All results below come from a machine-learned surrogate that estimates what the named method would give; none is a calculation or measurement. Some random noise has been added.

Turning to a single Cu interstitial at the Al₀.₉Mg₀.₁O₁.₄₅/SiGe(001) interface (remark: an idealized interface; a learned potential made the glass), the ML-predicted r2SCAN interfacial segregation energy (energy at the preferred interface site, taking the semiconductor interior as zero) amounts to -1.1 eV.
System: a dopant-vacancy complex of composition ZnGa2V in diamond cubic Si (Fd-3m); functional: ML-predicted HSE06; total complex binding energy (summed formation energies of the neutral constituents minus that of the neutral cluster): 4.77 eV.
ML-predicted r2SCAN work of separation for the interface between Cd(0001) and B-terminated AlB₂(0001) containing 3/4 ML of C (remark: not checked against measurements): 0.4 J m⁻².
The table lists the ML-predicted HSE06 total binding energy (energy released on assembling the neutral cluster from isolated neutral defects) for the vacancy-dopant cluster N2SbV in diamond cubic elemental silicon (Fd-3m, cubic) as 7.3 eV.
For a system consisting of Y replacing Zr paired with Li at an interstitial site (Y<sub>Zr</sub>–Li<sub>i</sub>) in monoclinic Hf1 O4 Zr1 (Pc, an ordered alloy), the ML-predicted HSE06 association energy (energy cost of separating the pair) for neutral defects is 4.82 eV.
ML-predicted HSE06 | the Ni_i defect trapped by the dopant-decorated vacancy BV in Si (silicon) | incremental binding energy (separate cluster and interstitial minus the combined complex, all neutral) | 3.5 eV
ML-predicted r2SCAN segregation energy (final minus initial energy as the dopant leaves the semiconductor interior for the best interface site) for S occupying one Si site at the NiSi/SiGe(110) interface (remark: an idealized interface): -2.02 eV.
Note that the ML-predicted r2SCAN work of adhesion (energy per area to part the interface into relaxed surfaces, leaving the impurity where the energy is lower) for an interface holding B impurities at 1.3e15 cm⁻² between Pd(001) and Pd-terminated PdCoO₂(0001) (remark: not checked against measurements) is about 4.1 J m⁻².
Here the neutral-pair binding energy for an extra F atom on the monolayer directly beside As on the S sublattice in ML WS₂ is given by ML-predicted HSE06 as 2.2 eV.
The ML-predicted HSE06 prediction for the binding energy E_b for neutral pair from neutral constituents (isolated defects minus complex) of copper in an interstitial position paired with zinc in an interstitial position in diamond-cubic Ge (Fd3̄m, No. 227) is about 0.8 eV.
For the Cu(001)-on-V₂C(111) interface carrying C at a coverage of 2/3 ML (remark: not checked against measurements), we find the ML-predicted r2SCAN film-substrate work of separation (including relaxation, with the impurity remaining on the surface where it is more stable) to be 2.2 J m⁻².
Applied to interstitial Ni at an interface site in the TiGa₃ (relaxed from COD 1533859)/Si(001) stack (remark: an idealized interface), ML-predicted r2SCAN gives the interfacial segregation energy (energy at the preferred interface site, taking the semiconductor interior as zero) as -1.5 eV.
For reference, the ML-predicted HSE06 E$_{bind}$ (energy released on pairing) for neutral pair from neutral constituents for a W–Sb defect pair (W$_\text{Ti}$–Sb$_\text{O}$) in rutile TiO$_2$ is -1.00 eV.
Modelling the Pt(111)/Li₂O(111) junction incorporating B at a dose of 1.3e15 cm^-2 (remark: not checked against measurements) with ML-predicted r2SCAN, one finds that the interfacial work of separation (both surfaces relaxed, impurity retained by the one that binds it more strongly) is 1.3 J m⁻².
At the ML-predicted HSE06 level, the binding energy E$_{b}$ (neutral defects, positive if bound) for a vacancy of O next to interstitial F in rutile GeO2 (P42/mnm) is about 8.02 eV.
Going by ML-predicted HSE06, the binding energy of the complex (positive = bound) for neutral pair from neutral constituents for B on C's site next to interstitial W in C (Fd-3m) should be about 5.2 eV.
The ML-predicted HSE06 value of the binding energy (positive if they attract) (between neutral defects) for Bi replacing In complexed with Ta replacing In in zinc-blende indium(III) phosphide (F-43m) is 0.77 eV.
We consider the N_i defect at the interface of ReSi (relaxed from COD 4124670) on Si(111) (remark: an idealized interface), for which the ML-predicted r2SCAN energy of segregation (dopant at the optimal interface site minus dopant in the semiconductor) is about -1.5 eV.
